A fitted model's guesses (not first-principles results).

ML-r²SCAN+rVV10 with HSE06 band edges gives the 1L-GaTe/HfTe₂ interface (remark: this method failed a lab check) an n-type Schottky barrier of 1.28 eV.
ML-r²SCAN+rVV10 with HSE06 band edges gives the 1L-GeS/Ta(110) interface (remark: this method failed a lab check) an n-type Schottky barrier of 1.22 eV.
ML-r²SCAN+rVV10 with HSE06 band edges predicts that the 1L-WSe₂/IrTe₂ interface (remark: this method failed a lab check) has an n-type Schottky barrier of 1.24 eV.
ML-r²SCAN+rVV10 with HSE06 band edges predicts that the 1L-BiOI/Pt₃Sn(111) interface (remark: this method failed a lab check) has an n-type Schottky barrier of 0.02 eV.
ML-r²SCAN+rVV10 with HSE06 band edges gives the 1L-BiOI/RhTe₂ interface (remark: this method failed a lab check) an n-type Schottky barrier of 0.19 eV.
ML-r²SCAN+rVV10 with HSE06 band edges gives monolayer Bi2Se3 on Rh(100) (remark: this method failed a lab check) an n-type Schottky barrier of -0.53 eV.
ML-r²SCAN+rVV10 with HSE06 band edges predicts that the 1L-BiOI/NiAl(110) interface (remark: this method failed a lab check) has an n-type Schottky barrier of -0.17 eV.
ML-r²SCAN+rVV10 with HSE06 band edges gives the 1L-arsenene/Pd(110) interface (remark: this method failed a lab check) an n-type Schottky barrier of 0.98 eV.
ML-r²SCAN+rVV10 with HSE06 band edges predicts that the 1L-MoSi₂N₄/Td-WTe₂ interface (remark: this method failed a lab check) has an n-type Schottky barrier of 0.95 eV.
ML-r²SCAN+rVV10 with HSE06 band edges gives the 1L-PbI₂/Tl(101̄0) interface (remark: this method failed a lab check) an n-type Schottky barrier of -0.39 eV.
ML-r²SCAN+rVV10 with HSE06 band edges gives the 1L-α-In₂Se₃ (octahedral In down)/Pd(111) interface (remark: this method failed a lab check) an n-type Schottky barrier of -0.20 eV.
ML-r²SCAN+rVV10 with HSE06 band edges predicts that the 1L-PdS₂/TiTe₂ interface (remark: this method failed a lab check) has an n-type Schottky barrier of 0.97 eV.
ML-r²SCAN+rVV10 with HSE06 band edges gives the 1L-GaTe/Ta₂Se interface (remark: this method failed a lab check) an n-type Schottky barrier of 0.37 eV.
ML-r²SCAN+rVV10 with HSE06 band edges predicts that monolayer WSSe (S side down) on Sb(0001) (remark: this method failed a lab check) has an n-type Schottky barrier of 0.26 eV.
ML-r²SCAN+rVV10 with HSE06 band edges predicts that the 1L-Sb₂Te₃/ZrSiSe interface (remark: this method failed a lab check) has an n-type Schottky barrier of 0.33 eV.
ML-r²SCAN+rVV10 with HSE06 band edges predicts that the 1L-WSi₂N₄/Ag(110) interface (remark: this method failed a lab check) has an n-type Schottky barrier of 0.50 eV.